Machine-learning estimates, not calculations

ML-predicted HSE06 run on InGaZnO4 (space group P2/m), F on O's site next to interstitial vanadium (V, which isn't a vacancy), an ordered alloy (remark: shallow levels aren't counted) finished: (3+/2+) triple donor level above the valence band = 2.07 eV
estimated HSE06 run on baddeleyite-type HfO2, substitutional Li on the Hf site paired with a single Re atom replacing Hf at nearest-neighbour distance (remark: shallow levels aren't counted) finished: transition level above valence band (-2/-3) = 4.45 eV
ML-HSE06 run on wurtzite GaN (space group P63mc), Be_i-Co_i pair (remark: shallow levels aren't counted) finished: +4/+3 level, VBM-referenced = 0.65 eV
ML-predicted HSE06 run on β-Si3N4 (space group P63/m), indium on the silicon site next to tin substituting for silicon (remark: shallow levels aren't counted) finished: transition level above valence band (0/-1) = 0.6 eV